## amorphous Se0.46As0.34Si0.13Ge0.07
ML-r²SCAN+D3 results
remark: a learned potential made the glass
estimated band gap excluding tail states: 1.72 eV

## amorphous Si0.75Ta0.19La0.06O2.06
ML-HSE06 hybrid DFT results
remark: a learned potential made the glass
estimated band gap including tail states: 5.37 eV

## amorphous Si0.68La0.16Y0.1Ti0.06O1.87
ML-HSE06 hybrid DFT results
remark: a learned potential made the glass
estimated band gap including tail states: 5.14 eV

## amorphous germanium scandium magnesium tantalum oxynitride (Ge0.8Sc0.09Mg0.07Ta0.04O1.013N0.595)
ML-HSE06 hybrid DFT results
remark: a learned potential made the glass
estimated band gap including tail states: 3.53 eV

## amorphous Se0.61As0.21Ge0.18
ML-HSE06 hybrid DFT results
remark: a learned potential made the glass
estimated band gap excluding tail states: 2.30 eV

## amorphous As21Ge26S53
ML-HSE06 hybrid DFT results
remark: a learned potential made the glass
estimated band gap excluding tail states: 2.48 eV

## amorphous Si0.94Sc0.05Al0.01Ox
ML-r2SCAN meta-GGA results
remark: a learned potential made the glass
estimated band gap including tail states: 5.06 eV

## amorphous yttrium silicon titanium oxynitride (Y0.55Si0.24Ti0.21O1.255N0.314)
ML-r2SCAN meta-GGA results
remark: a learned potential made the glass
estimated band gap including tail states: 2.79 eV

## amorphous Te0.6As0.32Sb0.08
ML-r²SCAN+D3 results
remark: a learned potential made the glass
estimated band gap excluding tail states: 0.96 eV

## amorphous tantalum scandium oxynitride (Ta0.98Sc0.02O2.059N0.281)
ML-r2SCAN meta-GGA results
remark: a learned potential made the glass
estimated band gap including tail states: 2.96 eV

## amorphous W40Si32Y28 oxynitride with 21% N
ML-HSE06 hybrid DFT results
remark: a learned potential made the glass
estimated band gap including tail states: 3.52 eV

## amorphous Te0.45Sb0.3Si0.14Se0.11
ML-HSE06 hybrid DFT results
remark: a learned potential made the glass
estimated band gap excluding tail states: 1.55 eV

## amorphous Te0.73Si0.17As0.1
ML-r²SCAN+D3 results
remark: a learned potential made the glass
estimated band gap excluding tail states: 1.11 eV

## amorphous Si64Mg26Sc10 oxynitride with 20% N
ML-HSE06 hybrid DFT results
remark: a learned potential made the glass
estimated band gap including tail states: 4.53 eV

## amorphous Se0.75Si0.2Sb0.05
ML-r²SCAN+D3 results
remark: a learned potential made the glass
estimated band gap excluding tail states: 1.86 eV

## amorphous Se0.64As0.32Ge0.04
ML-HSE06 hybrid DFT results
remark: a learned potential made the glass
estimated band gap excluding tail states: 2.24 eV

## amorphous Ge16Ga9Te62Si13
ML-r²SCAN+D3 results
remark: a learned potential made the glass
estimated band gap excluding tail states: 1.07 eV

## amorphous Ta0.49Si0.42Y0.09O2.2
ML-HSE06 hybrid DFT results
remark: a learned potential made the glass
estimated band gap including tail states: 4.98 eV

## amorphous Si0.88Sc0.12Ox
ML-r2SCAN meta-GGA results
remark: a learned potential made the glass
estimated band gap including tail states: 4.73 eV

## amorphous Se0.55Ga0.32Te0.13
ML-HSE06 hybrid DFT results
remark: a learned potential made the glass
estimated band gap excluding tail states: 1.99 eV

## amorphous Se0.44As0.4Ge0.12Al0.04
ML-r²SCAN+D3 results
remark: a learned potential made the glass
estimated band gap excluding tail states: 1.58 eV

## amorphous S0.52Ge0.25As0.23
ML-HSE06 hybrid DFT results
remark: a learned potential made the glass
estimated band gap excluding tail states: 2.46 eV

## amorphous Se0.34S0.27As0.2Sb0.19
ML-r²SCAN+D3 results
remark: a learned potential made the glass
estimated band gap excluding tail states: 1.65 eV

## amorphous Si71La20Y9 oxynitride with 25% N
ML-r2SCAN meta-GGA results
remark: a learned potential made the glass
estimated band gap including tail states: 3.51 eV